Task: estimate the ML-HSE result for In$_{2}$Br$_{5}$ in No. 9.
Answer: estimated band gap with spin-orbit coupling 2.96 eV

Q: What does ML-r²SCAN+rVV10 give for In$_{2}$Sc$_{2}$N in No. 166?
A: The estimated band gap with spin-orbit coupling is 0.00 eV.

Task: estimate the ML-r²SCAN result for Nb$_{6}$Ge$_{5}$Ir in No. 71.
Answer: estimated band gap with spin-orbit coupling 0.00 eV

Q: What does ML-r²SCAN give for Mn4O3Se in Cmc21?
A: The estimated band gap with spin-orbit coupling is 1.09 eV.

Q: What does ML-HSEsol give for SiTeO$_{4}$ in No. 13?
A: The estimated band gap with spin-orbit coupling is 4.39 eV.

Task: estimate the ML-HSE result for LaPW$_{2}$N$_{6}$ in No. 146.
Answer: estimated band gap with spin-orbit coupling 1.31 eV

Task: estimate the ML-r²SCAN result for V$_{4}$Zr$_{2}$C$_{3}$Ge$_{3}$ in No. 15.
Answer: estimated band gap with spin-orbit coupling 0.00 eV

Task: estimate the ML-HSE result for In$_{2}$Sc$_{2}$Rb$_{2}$O$_{7}$ in No. 162.
Answer: estimated band gap with spin-orbit coupling 4.27 eV

Task: estimate the ML-HSE result for CrTi2V3(PO4)6 in P1.
Answer: estimated band gap with spin-orbit coupling 1.99 eV

Task: estimate the ML-GW (G₀W₀@r²SCAN) result for Cu$_{2}$BaF$_{8}$ in No. 97.
Answer: estimated band gap with spin-orbit coupling 5.29 eV

Q: What does ML-HSE give for Ca$_{2}$BrP in No. 194?
A: The estimated band gap with spin-orbit coupling is 2.34 eV.

Q: What does ML-HSE give for C13H9BF2N2S in Cc?
A: The estimated band gap with spin-orbit coupling is 2.23 eV.

Q: What does ML-r²SCAN give for Pt$_{2}$Co$_{3}$B$_{2}$ in No. 12?
A: The estimated band gap with spin-orbit coupling is 0.00 eV.

Task: estimate the ML-r²SCAN result for SiGeTe$_{6}$Pb$_{3}$ in No. 167.
Answer: estimated band gap with spin-orbit coupling 0.37 eV

Task: estimate the ML-r²SCAN result for TlCsO$_{2}$ in No. 166.
Answer: estimated band gap with spin-orbit coupling 1.26 eV

Q: What does ML-r²SCAN give for Hg$_{2}$Te$_{2}$O$_{7}$ in No. 15?
A: The estimated band gap with spin-orbit coupling is 2.16 eV.